Output of a DFT surrogate for real and hypothetical materials (not simulated directly)

We ran ML-HSE06 + spin-orbit coupling on the Hg<sub>0.125</sub>Zn<sub>0.875</sub>S<sub>0.5</sub>Te<sub>0.5</sub>/Al<sub>0.5625</sub>Ga<sub>0.4375</sub>As<sub>0.8125</sub>Sb<sub>0.1875</sub> heterojunction, strained to GaAs (110) (remark: this method failed a lab check) and found that its valence band step from Al<sub>0.5625</sub>Ga<sub>0.4375</sub>As<sub>0.8125</sub>Sb<sub>0.1875</sub> to Hg<sub>0.125</sub>Zn<sub>0.875</sub>S<sub>0.5</sub>Te<sub>0.5</sub> is -0.42 eV.
We ran ML-HSE06 + spin-orbit coupling on the Al<sub>x</sub>Ga<sub>1−x</sub>Sb (x = 0.1875)/In<sub>x</sub>Ga<sub>1−x</sub>As (x = 0.5) heterojunction, strained to AlSb (001) (remark: this method failed a lab check) and found that its valence band step from In<sub>0.5</sub>Ga<sub>0.5</sub>As to Al<sub>0.1875</sub>Ga<sub>0.8125</sub>Sb is 0.26 eV.
When the CdS<sub>1−x</sub>Te<sub>x</sub> (x = 0.375)/GaAs<sub>1−x</sub>Sb<sub>x</sub> (x = 0.75) heterojunction, strained to InAs<sub>0.5625</sub>P<sub>0.4375</sub> (110) is calculated with ML-HSE06 + spin-orbit coupling (remark: this method failed a lab check), the valence band step from GaAs<sub>0.25</sub>Sb<sub>0.75</sub> to CdS<sub>0.625</sub>Te<sub>0.375</sub> is -1.04 eV.
When the In<sub>0.25</sub>Ga<sub>0.75</sub>As<sub>0.6875</sub>Sb<sub>0.3125</sub>/In<sub>0.8125</sub>Al<sub>0.0625</sub>Ga<sub>0.125</sub>As<sub>0.25</sub>P<sub>0.75</sub> heterojunction, strained to InP (001) is calculated with ML-HSE06 + spin-orbit coupling (remark: this method failed a lab check), the valence band step from In<sub>0.8125</sub>Al<sub>0.0625</sub>Ga<sub>0.125</sub>As<sub>0.25</sub>P<sub>0.75</sub> to In<sub>0.25</sub>Ga<sub>0.75</sub>As<sub>0.6875</sub>Sb<sub>0.3125</sub> is 0.64 eV.
When the Hg<sub>x</sub>Zn<sub>1−x</sub>S (x = 0.1875)/In<sub>x</sub>Ga<sub>1−x</sub>P (x = 0.375) heterojunction, strained to GaAs (001) is calculated with ML-HSE06 + spin-orbit coupling (remark: this method failed a lab check), the valence band step from In<sub>0.375</sub>Ga<sub>0.625</sub>P to Hg<sub>0.1875</sub>Zn<sub>0.8125</sub>S is -0.70 eV.
We ran ML-HSE06 + spin-orbit coupling on the gallium antimonide/In<sub>0.625</sub>Ga<sub>0.375</sub>As<sub>0.5625</sub>Sb<sub>0.4375</sub> heterojunction, strained to InP (001) (remark: this method failed a lab check) and found that its valence band step from In<sub>0.625</sub>Ga<sub>0.375</sub>As<sub>0.5625</sub>Sb<sub>0.4375</sub> to GaSb is 0.29 eV.
When the In<sub>0.6875</sub>Al<sub>0.0625</sub>Ga<sub>0.25</sub>As/In<sub>0.25</sub>Al<sub>0.5625</sub>Ga<sub>0.1875</sub>As heterojunction, strained to InP (001) is calculated with ML-HSE06 + spin-orbit coupling (remark: this method failed a lab check), the valence band step from In<sub>0.25</sub>Al<sub>0.5625</sub>Ga<sub>0.1875</sub>As to In<sub>0.6875</sub>Al<sub>0.0625</sub>Ga<sub>0.25</sub>As is 0.23 eV.
We ran ML-HSE06 + spin-orbit coupling on CdS0.4375Se0.5625/InP on InAs(001) (remark: this method failed a lab check) and found that its valence band step from InP to CdS<sub>0.4375</sub>Se<sub>0.5625</sub> is -0.62 eV.
We ran ML-HSE06 + spin-orbit coupling on the Si<sub>1−x</sub>Ge<sub>x</sub> (x = 0.9375)/Si<sub>1−x</sub>Ge<sub>x</sub> (x = 0.96875) heterojunction, strained to Si<sub>0.5</sub>Ge<sub>0.5</sub> (001) (remark: this method failed a lab check) and found that its valence band step from Si<sub>0.03125</sub>Ge<sub>0.96875</sub> to Si<sub>0.0625</sub>Ge<sub>0.9375</sub> is -0.03 eV.
We ran ML-HSE06 + spin-orbit coupling on the Al<sub>x</sub>Ga<sub>1−x</sub>Sb (x = 0.6875)/gallium arsenide heterojunction, strained to In<sub>0.75</sub>Al<sub>0.25</sub>As (001) (remark: this method failed a lab check) and found that its valence band step from GaAs to Al<sub>0.6875</sub>Ga<sub>0.3125</sub>Sb is 0.21 eV.
When the gallium antimonide/gallium arsenide heterojunction, strained to In<sub>0.75</sub>Al<sub>0.25</sub>As (001) is calculated with ML-HSE06 + spin-orbit coupling (remark: this method failed a lab check), the valence band step from GaAs to GaSb is 0.47 eV.
We ran ML-HSE06 + spin-orbit coupling on the ZnSe<sub>1−x</sub>Te<sub>x</sub> (x = 0.875)/indium arsenide heterojunction, strained to GaAs<sub>0.0625</sub>Sb<sub>0.9375</sub> (001) (remark: this method failed a lab check) and found that its valence band step from InAs to ZnSe<sub>0.125</sub>Te<sub>0.875</sub> is -0.11 eV.
When the In<sub>0.6875</sub>Al<sub>0.3125</sub>As<sub>0.375</sub>Sb<sub>0.625</sub>/In<sub>0.0625</sub>Al<sub>0.25</sub>Ga<sub>0.6875</sub>Sb heterojunction, strained to GaSb (001) is calculated with ML-HSE06 + spin-orbit coupling (remark: this method failed a lab check), the valence band step from In<sub>0.0625</sub>Al<sub>0.25</sub>Ga<sub>0.6875</sub>Sb to In<sub>0.6875</sub>Al<sub>0.3125</sub>As<sub>0.375</sub>Sb<sub>0.625</sub> is -0.13 eV.
When GaAs0.4375P0.5625/GaAs0.75P0.25 on AlAs(001) is calculated with ML-HSE06 + spin-orbit coupling (remark: this method failed a lab check), the valence band step from GaAs<sub>0.75</sub>P<sub>0.25</sub> to GaAs<sub>0.4375</sub>P<sub>0.5625</sub> is -0.08 eV.
When Si0.59375Ge0.40625/In0.5Al0.125Ga0.375As0.5P0.5 on Ge(110) is calculated with ML-HSE06 + spin-orbit coupling (remark: this method failed a lab check), the valence band step from In<sub>0.5</sub>Al<sub>0.125</sub>Ga<sub>0.375</sub>As<sub>0.5</sub>P<sub>0.5</sub> to Si<sub>0.59375</sub>Ge<sub>0.40625</sub> is 0.31 eV.
We ran ML-HSE06 + spin-orbit coupling on the In<sub>x</sub>Al<sub>1−x</sub>As (x = 0.125)/In<sub>0.125</sub>Al<sub>0.375</sub>Ga<sub>0.5</sub>As heterojunction, strained to Ge (110) (remark: this method failed a lab check) and found that its valence band step from In<sub>0.125</sub>Al<sub>0.375</sub>Ga<sub>0.5</sub>As to In<sub>0.125</sub>Al<sub>0.875</sub>As is -0.28 eV.
When the In<sub>0.25</sub>Al<sub>0.3125</sub>Ga<sub>0.4375</sub>N/Al<sub>x</sub>Ga<sub>1−x</sub>N (x = 0.3125) heterojunction, strained to CdO (0001) is calculated with ML-HSE06 + spin-orbit coupling (remark: this method failed a lab check), the valence band step from Al<sub>0.3125</sub>Ga<sub>0.6875</sub>N to In<sub>0.25</sub>Al<sub>0.3125</sub>Ga<sub>0.4375</sub>N is 0.05 eV.
We ran ML-HSE06 + spin-orbit coupling on the Al<sub>x</sub>Ga<sub>1−x</sub>N (x = 0.125)/In<sub>x</sub>Ga<sub>1−x</sub>N (x = 0.1875) heterojunction, strained to GaN (0001) (remark: this method failed a lab check) and found that its valence band step from In<sub>0.1875</sub>Ga<sub>0.8125</sub>N to Al<sub>0.125</sub>Ga<sub>0.875</sub>N is -0.33 eV.
When the In<sub>x</sub>Al<sub>1−x</sub>N (x = 0.25)/In<sub>0.1875</sub>Al<sub>0.5</sub>Ga<sub>0.3125</sub>N heterojunction, strained to In<sub>0.125</sub>Ga<sub>0.875</sub>N (0001) is calculated with ML-HSE06 + spin-orbit coupling (remark: this method failed a lab check), the valence band step from In<sub>0.1875</sub>Al<sub>0.5</sub>Ga<sub>0.3125</sub>N to In<sub>0.25</sub>Al<sub>0.75</sub>N is -0.08 eV.
We ran ML-HSE06 + spin-orbit coupling on In0.3125Ga0.6875P/In0.5Al0.3125Ga0.1875P on Ge(110) (remark: this method failed a lab check) and found that its valence band step from In<sub>0.5</sub>Al<sub>0.3125</sub>Ga<sub>0.1875</sub>P to In<sub>0.3125</sub>Ga<sub>0.6875</sub>P is 0.20 eV.
We ran ML-HSE06 + spin-orbit coupling on the indium arsenide/In<sub>0.3125</sub>Al<sub>0.6875</sub>As<sub>0.625</sub>Sb<sub>0.375</sub> heterojunction, strained to In<sub>0.75</sub>Al<sub>0.25</sub>As (001) (remark: this method failed a lab check) and found that its valence band step from In<sub>0.3125</sub>Al<sub>0.6875</sub>As<sub>0.625</sub>Sb<sub>0.375</sub> to InAs is 0.01 eV.
When Al0.125Ga0.875As/In0.625Al0.3125Ga0.0625P on GaAs(001) is calculated with ML-HSE06 + spin-orbit coupling (remark: this method failed a lab check), the valence band step from In<sub>0.625</sub>Al<sub>0.3125</sub>Ga<sub>0.0625</sub>P to Al<sub>0.125</sub>Ga<sub>0.875</sub>As is 0.52 eV.
When the Al<sub>x</sub>Ga<sub>1−x</sub>Sb (x = 0.1875)/In<sub>x</sub>Ga<sub>1−x</sub>As (x = 0.25) heterojunction, strained to In<sub>0.8125</sub>Al<sub>0.1875</sub>As (001) is calculated with ML-HSE06 + spin-orbit coupling (remark: this method failed a lab check), the valence band step from In<sub>0.25</sub>Ga<sub>0.75</sub>As to Al<sub>0.1875</sub>Ga<sub>0.8125</sub>Sb is 0.42 eV.
When Zn0.5Cd0.5Se/CdS on InP(001) is calculated with ML-HSE06 + spin-orbit coupling (remark: this method failed a lab check), the valence band step from CdS to Zn<sub>0.5</sub>Cd<sub>0.5</sub>Se is 0.56 eV.